AlAs0.3125P0.6875/In0.0625Ga0.9375As on GaAs(001)
functional: ML-HSE06 + spin-orbit coupling
remark: this method failed a lab check
VBO (AlAs0.3125P0.6875 relative to In0.0625Ga0.9375As): -0.82 eV